Surrogate-model predictions

| Formula | Method | Separation work [J/m^2] |
|---|---|---|
| tetragonal NiSi3P4(102)/monoclinic MgWO4(110) interface | surrogate r²SCAN+rVV10 | 0.84 |
| rhombohedral KHoS2(10-14)/cubic CsAu(110) interface | surrogate r²SCAN+rVV10 | 0.53 |